Machine-learning estimates, not calculations

Calculations on zinc replacing a germanium atom paired with a Na_i interstitial in germanium with surrogate HSE06 yield a binding energy (positive if they attract) (between neutral defects) of 1.46 eV.
Calculations on Y on the Ga site next to a Ga_i interstitial in wurtzite GaN with ML-estimated HSE06 yield a stabilization energy of the pair in Y_Ga(0) + Ga_i(+3) → Y_Ga–Ga_i(+3) of 1 eV.
With estimated HSE06, we obtain for one Hf atom in place of a host Si atom next to the Sr_Si substitutional defect in α-quartz SiO2 a binding energy (Fermi level at the valence band's top) of 0.74 eV.
Calculations on one Ga atom in place of a host O atom and one P atom in place of a host O atom on neighbouring sites in tetragonal SrTiO3 with ML-HSE06 yield a binding energy of the 0 complex of 0.86 eV.
With ML-HSE06, we obtain for C at a Si site next to Pt substituting for C in 3C-SiC a binding energy (positive if they attract) (C_Si(0) + Pt_C(-1) → C_Si–Pt_C(-1)) of 2.29 eV.
Calculations on one B atom in place of a host Al atom with P at a site normally held by Al as its nearest neighbour in θ-Al2O3 with ML-estimated HSE06 yield a binding energy with pair and constituents neutral of 0.53 eV.
With ML-estimated HSE06, we obtain for C on Zr's site next to Na on Zr's site in HfZrO4 [Pc] (an ordered alloy) a binding energy of the complex formed via C_Zr(-2) + Na_Zr(-3) → C_Zr–Na_Zr(-5) of -0.15 eV.
Calculations on Co at a site normally held by Ge with Sn at a site normally held by Ge as its nearest neighbour in SiGe, ordered as zinc blende (the real alloy is random) with ML-HSE06 yield an association energy for Co_Ge(+1) + Sn_Ge(0) → Co_Ge–Sn_Ge(+1) of 0.1 eV.
With ML-predicted HSE06, we obtain for a complex of a C_Al substitution and a Fe_Al substitution in B3 AlAs a reaction energy gain for C_Al(+1) + Fe_Al(-1) → C_Al–Fe_Al(0) of 0.61 eV.
Calculations on Nb on the Ge site paired with a H interstitial in quartz-type GeO2 with ML-HSE06 yield a fixed-charge binding energy for Nb_Ge(+1) + H_i(-1) → Nb_Ge–H_i(0) of 2.06 eV.
With surrogate HSE06, we obtain for the nearest-neighbour configuration of P at a site normally held by Zn and the Co_i defect in zinc-blende ZnSe a binding energy (positive if they attract) (Fermi level at the conduction band's bottom) of 1.07 eV.
Calculations on the Pd_Si-Sb_Si complex in silicon with estimated HSE06 yield a binding energy of the pair in charge state 0 of 0.56 eV.
Calculations on B on Y's site next to Si on Y's site in bixbyite Y2O3 with ML-HSE06 yield a complex binding energy, B_Y(-1) + Si_Y(-1) → B_Y–Si_Y(-2) of 1.18 eV.
Calculations on a complex of a Co atom at an interstitial site and an extra, interstitial N atom in monoclinic ZrO2 [P21/c] with estimated HSE06 yield a binding energy with the Fermi level at the conduction band's bottom of 0.24 eV.
With estimated HSE06, we obtain for Be at a Hf site next to F replacing an O atom in monoclinic HfO2 [P21/c] a charge-conserving binding energy for Be_Hf(-2) + F_O(+1) → Be_Hf–F_O(-1) of 1.17 eV.
Calculations on a nearest-neighbor pair of a Na atom at an interstitial site and substitutional Hf on the Al sublattice in wurtzite AlN [P63mc] with ML-estimated HSE06 yield a complex binding energy for total charge +1 of 0.41 eV.
Calculations on the 1NN complex of the Te-on-O substitution with Mg at a site normally held by In in bixbyite In2O3 with ML-HSE06 yield a binding energy associated with Mg_In(-1) + Te_O(+4) → Mg_In–Te_O(+3) of 2.82 eV.
Calculations on In on La's site next to a vacancy of Al in rhombohedral LaAlO3 with surrogate HSE06 yield a defect-pair binding energy for In_La(0) + v_Al(-3) → In_La–v_Al(-3) of 0.23 eV.
With estimated HSE06, we obtain for a complex of Ba on the Sc site and Ta at a Sc site in bixbyite Sc2O3 a binding energy (positive if they attract) (Fermi level at mid-gap) of 0.71 eV.
Calculations on the nearest-neighbour configuration of Zr substituting for Sn and B substituting for Sn in alpha-SnO with ML-predicted HSE06 yield a defect-pair binding energy for B_Sn(-1) + Zr_Sn(0) → B_Sn–Zr_Sn(-1) of 0.13 eV.
Calculations on an extra F atom between lattice sites adjacent to one Zn atom in place of a host Mg atom in MgO [Fm-3m] with ML-predicted HSE06 yield a binding energy of the 0 complex of 0.57 eV.
With ML-HSE06, we obtain for a complex of a niobium atom occupying a tin site and tantalum in place of one tin atom in rutile SnO2 [P42/mnm] a binding energy (positive if they attract) (Nb_Sn(+1) + Ta_Sn(+1) → Nb_Sn–Ta_Sn(+2)) of -0.22 eV.
With ML-HSE06, we obtain for one H atom in an interstitial position paired with Se on the O sublattice at nearest-neighbour distance in orthorhombic Si2N2O a complex binding energy, Se_O(0) + H_i(+1) → Se_O–H_i(+1) of 0.48 eV.
Calculations on Si substituting for Mo and the Na interstitial on neighbouring sites in 2H-MoS2 with estimated HSE06 yield a binding energy with pair and constituents neutral of 1.72 eV.
Calculations on one Fe atom in place of a host Si atom directly beside an interstitial N atom in β-Si3N4 with ML-HSE06 yield a binding energy of the complex formed via Fe_Si(-1) + N_i(+1) → Fe_Si–N_i(0) of 1.75 eV.
With estimated HSE06, we obtain for C on As's site next to Re on B's site in c-BAs a binding energy associated with C_As(-1) + Re_B(+2) → C_As–Re_B(+1) of 1.6 eV.
Calculations on an extra Be atom between lattice sites and S occupying one Se site side by side in 2H-WSe2 [P63/mmc] with estimated HSE06 yield a binding energy for S_Se(0) + Be_i(+2) → S_Se–Be_i(+2) of 0.03 eV.
With ML-predicted HSE06, we obtain for a C interstitial beside La in place of one Ti atom in rutile TiO2 [P42/mnm] a binding energy (positive if they attract) (La_Ti(-1) + C_i(-1) → La_Ti–C_i(-2)) of 0.18 eV.
Calculations on a nearest-neighbor pair of an Y_Si substitution and Ga in place of one Si atom in hafnon, HfSiO4 with estimated HSE06 yield a binding energy of the pair in charge state -2 of -0.37 eV.
Calculations on P on Zn's site next to interstitial F in sphalerite (ZnS) with ML-predicted HSE06 yield a Fermi-level-dependent binding energy at the valence band's top of 0.21 eV.
With ML-HSE06, we obtain for interstitial F next to interstitial H in zinc-blende CdTe an energy gain upon F_i(-1) + H_i(+1) → F_i–H_i(0) of 0.71 eV.
With ML-estimated HSE06, we obtain for interstitial Cl next to interstitial Co in zinc-blende GaAs a stabilization energy of the pair in Cl_i(-1) + Co_i(+1) → Cl_i–Co_i(0) of 0.68 eV.